Neural-network predictions for real and hypothetical materials:

* orthorhombic K<sub>6</sub>Rh<sub>2</sub>Se<sub>3</sub>S<sub>16</sub> (Pna2<sub>1</sub>): ML-DFT (r2SCAN) formation energy from the elements -0.7 eV per atom